Rough figures, taken from calculations and perturbed at random.

In the approximate r2SCAN+rVV10 with HSE06 band edges description of P42/mnm IrO2(110) on Fd-3m Ge(100) (remark: this method failed a lab check: a barrier's change between two metals on one substrate), the electron Schottky barrier is about 0.4 eV.
Approximate r²SCAN puts the upper-bound migration barrier for 3D percolation for S_i diffusion in orthorhombic YF3 (+2 charge state) at about 1.5 eV.
Result for a substitutional Ga impurity (Ge or Si site) at the Si0.5Ge0.5-on-Si(111) interface (0.65×10¹⁴ cm⁻²) (remark: the alloy is an ordered stand-in), approximate r²SCAN level, interface segregation energy E_seg with respect to bulk Si: -0.20 eV.
The short answer is that the approximate r2SCAN+rVV10 with HSE06 band edges conduction band offset (La2SiO5 relative to Sr2NBr) for X1-La2SiO5(100) on a rhombohedral Sr2NBr(0001) substrate is 2.8 eV.
The approximate HSE06 data give the partitioning energy (bulk Si minus bulk Si0.75Ge0.25) for substitutional Pb on Ge or Si sites at the Si/Si0.75Ge0.25(001) heterointerface (1.66×10¹⁴ cm⁻²) (remark: the alloy is an ordered stand-in) as about 0.11 eV.
The E(+1/+2) - E_VBM that approximate PBE0 assigns to the (Zn_In–Ti_In) defect complex in c-In2O3 (remark: the host may rearrange around Ti_In–Zn_In(+2)) is 0.67 eV.
Next is O_i diffusion in fluorite-type CaF2 (-2 charge state) (remark: In r2SCAN a form with the displaced host atom further from the guest, or the host further rearranged, lies up to 0.1 eV below the lowest compact form), where approximate r²SCAN puts the three-dimensional migration energy at about 1.49 eV.
